Estimates, from a fitted model

# ML-estimated electronic dielectric constant; ML-estimated highest Γ-point phonon frequency [cm⁻¹]; ML-estimated Debye temperature [kelvin]; ML-estimated average atomic volume [Å³]
NaCr4GaSe8: 8, 321, 248, 21.5
Cs0.12Ag3.88TeO5: 5.5, 663, 230, 14.13
Ba$_2$PBr$_7$: 3.9, 306, 144, 33.8
Na$_2$SrCe$_2$TeSe$_4$: 5.0, 218, 211, 29.1
Hf0.9Zr0.1S2: 7.1, 339, 234, 22.4
BaZr$_{0.4}$Ti$_{0.6}$O$_3$: 5.0, 687, 498, 13.59
CdSb$_2$: 17, 183, 175, 31.0
Ca$_2$Fe$_{12}$Co$_2$O$_{22}$: 5.6, 696, 547, 10.69
Ge$_2$B$_2$O$_4$Se: 4.4, 1270, 297, 15.59
orthorhombic SiGa$_2$S$_5$ (space group Pnnm, #58): 5.2, 595, 319, 22.2
RbLi₂CN₂: 3.1, 1756, 319, 14.71
Ba0.8Zn0.2Ga2O4 (space group Fd-3m): 3.2, 836, 370, 14.35
SrV2F12: 2.4, 808, 276, 14.33
PdMnCl6: 5.7, 376, 207, 23.0
Ba$_{0.3}$Ca$_{0.7}$F$_2$: 2.1, 375, 403, 15.23
SeF6: 1.9, 836, 152, 14.77
Mg0.05Be0.95Se: 5.5, 553, 432, 17.48
Na$_9$InMo$_6$O$_{24}$: 3.0, 928, 354, 14.53
Pb$_{1.83}$Mg$_{0.2}$Nb$_{1.8}$O$_{6.39}$: 5.7, 872, 305, 14.00
Cs$_4$Sr$_3$Br$_{10}$: 2.7, 160, 137, 40.3
Cd$_3$GaP$_3$: 11, 333, 263, 22.4
Cu$_2$ZnSnS$_{1.9}$Se$_{2.1}$: 8, 324, 269, 21.5
tetragonal NaDyTiO$_4$ (space group P4/nmm, #129): 4.0, 801, 474, 12.62
Cs5Se2Cl13: 3.4, 304, 142, 30.8